Approximate values from a learned model for materials that may not exist (not first-principles results):

44SnO2–38GeO2–18MgO glass (mol%)
functional: ML-r²SCAN+rVV10
remark: a learned potential made the glass
density: 5.31 g/cm³

BaKO6WY [P4/nmm], W self-interstitial (W_i)
functional: ML-HSE06 hybrid DFT
remark: further charges may be stable
transition level above valence band (+1/0): 3.73 eV

Al2PtSc8 [P4/nmm]
functional: ML-r2SCAN meta-GGA
bulk modulus: 73 GPa

monoclinic Sb2AsS2(20-1)/orthorhombic Nb3B4(001)
functional: ML-r²SCAN+rVV10
remark: this method failed a lab check
work of separation: 2.80 J/m²

P2PtRb2 [Cmcm]
functional: ML-r2SCAN meta-GGA
hole mass: 0.62 m_e

Bi24AsSc7Te48 [P1]
functional: ML-r²SCAN+rVV10
bulk modulus: 27.1 GPa

GeTb5Te5 [C2/m]
functional: ML-HSE06 hybrid DFT
remark: 4f levels left out
estimated band gap: 0.00 eV

79.3ZnO–11.7In2O3–8.9TeO2 glass (mol%)
functional: ML-r2SCAN meta-GGA
remark: a learned potential made the glass
static dielectric constant: 14.0